Surrogate-model predictions for real and hypothetical materials (not calculations)

Compound & Method & Remark & Work of separation [J/m²] \\
\hline
P4$_{2}$/mmc PtS(101) grown on P2$_{1}$/m HfS$_{3}$(001) & ML-r²SCAN+rVV10 & this method failed a lab check & 0.43 \\
Fm-3m TmN(100) on Fm-3m PbSe(110) & ML-r²SCAN+rVV10 & this method failed a lab check & 0.68 \\